Estimated by a model fitted to DFT

| crystal | method | remark | work of separation [J/m²] |
|---|---|---|---|
| Mo2N(001) [I4_1/amd] grown on YGa2(0001) [P6/mmm] | estimated r2SCAN+rVV10 | - | 2.6 |
| Nb3Au(110) [Pm-3n] grown on NbAs(001) [I4_1md] | estimated r2SCAN+rVV10 | - | 4.5 |
| Fm-3m Ni(110) on Pm-3m SrMnO3(110) | estimated r2SCAN+rVV10 | this method failed a lab check: work of separation | 2.1 |
| GaAs(111)A [F-43m] grown on CaMg2Sb2(0001) [P-3m1] | estimated r2SCAN+rVV10 | - | 0.9 |
| TiSi2(001) [Cmcm] grown on KI(100) [Fm-3m] | estimated r2SCAN+rVV10 | this method failed a lab check: work of separation | 0.3 |
| TaIr3(100) [Pm-3m] grown on Na3OCl(100) [Pm-3m] | estimated r2SCAN+rVV10 | this method failed a lab check: work of separation | 2.3 |
| Bi4Se3(0001) [R-3m] grown on Ir4Si5(10-1) [P2_1/m] | estimated r2SCAN+rVV10 | - | 1.1 |
| NbTe2(20-1) [C2/m] grown on NbPd3(101) [I4/mmm] | estimated r2SCAN+rVV10 | - | 2.3 |
| HfB12(111) [Fm-3m] grown on Ni(111) [Fm-3m] | estimated r2SCAN+rVV10 | - | 5.4 |
| P-6m2 ZrTe(10-11) on P21/c MoO2(100) | estimated r2SCAN+rVV10 | - | 2.7 |
| Na2S(110) [Fm-3m] grown on Si(110) [Fd-3m] | estimated r2SCAN+rVV10 | - | 1 |
| P-4m2 Si3Ge(110) [diamond structure (100)] on P-4m2 AlGaAs2(001) [zincblende (100)] | estimated r2SCAN+rVV10 | - | 2.9 |